Estimated by a model fitted to DFT

Q: What does estimated HSE06 give for the Co_i-Si_i complex in Si-I?
A: The binding energy (positive if they attract) (Co_i(0) + Si_i(0) → Co_i–Si_i(0)) is 1.56 eV.

Task: estimate the ML-HSE06 result for the nearest-neighbour pair of the Hf vacancy and one As atom in place of a host Hf atom in polar orthorhombic HfO2.
Answer: pair binding energy at total charge +1 0.72 eV